A fitted model's guesses for real and hypothetical materials (not calculations).

Crystal & Space group & Functional & ε$_s$ \\
\hline
orthorhombic BLuO$_3$ & Pnma, #62 & ML-r2SCAN & 11.5 \\